Compound	Symmetry	Theory	Bulk modulus [GPa]
BaMn2SnO6	P2_1	ML-r2SCAN+U	111
Ti2CN4	Pnma	ML-r2SCAN+rVV10	179
LiPrSi2	I4mm	ML-r²SCAN	69
YMgCu3S4	P-1	ML-r2SCAN+rVV10	81
ordered Zn0.5Mg2.5NbON3	Pc	ML-GGA-PBEsol	162
Ba3AlGaFe2Ge4	P1	ML-r²SCAN	48.8
Pt2Se	P-1	ML-r2SCAN+rVV10	127
Mg3Ca2Rh2	C2/m	ML-r²SCAN	52
LaPS4	P2_1/c	ML-r2SCAN+rVV10	33.8
Zr2PdHf	Amm2	ML-r²SCAN	118
Mn4SiSb2	P4/n	ML-r²SCAN	47.7
Ag2Au2Ge	P2_1/c	ML-r²SCAN	104
CsKTl2Br4	P2/m	ML-r2SCAN+rVV10	17.3
Tm6RuZn5	Cmmm	ML-r²SCAN	79
Mn2GaSi	I4/mmm	ML-r²SCAN	110
Tl2GeS3	P-1	ML-r2SCAN+rVV10	21.3